Estimates for ideal, clean interfaces

With ML-r²SCAN+rVV10, we obtain for rock-salt PaAs (100) with a tetragonal Ta2Si (101) overlayer an interface separation energy of 2.91 J/m2.
Calculations on cubic HfN (100) with a fcc Al (100) overlayer with ML-r²SCAN+rVV10 yield an interface separation energy of 1.9 J/m2.
Calculations on cubic LaSb (100) with a cubic CoSi2 (111) overlayer with ML-r²SCAN+rVV10 yield an interface separation energy of 1.65 J/m2.
Calculations on orthorhombic SrH2 (001) with a fcc Ag (111) overlayer with ML-r²SCAN+rVV10 (remark: this method failed a lab check: work of separation) yield an interface separation energy of 0.92 J/m2.
With ML-r²SCAN+rVV10, we obtain for P63/mmc TlInS2(0001) on Fm-3m Li2Te(111) an interface separation energy of 0.22 J/m2.
Calculations on tetragonal Ga2AsP (112) [zincblende (110)] with a tetragonal Zr3Te (110) overlayer with ML-r²SCAN+rVV10 (remark: this method failed a lab check: work of separation) yield an interface separation energy of 3.38 J/m2.
Calculations on cubic SnF3 (100) with a cubic TaN (100) overlayer with ML-r²SCAN+rVV10 (remark: this method failed a lab check: work of separation) yield an interface separation energy of 0.93 J/m2.
Calculations on cubic Pd13Te3 (100) with a rutile RuO2 (100) overlayer with ML-r²SCAN+rVV10 yield an interface separation energy of 1.83 J/m2.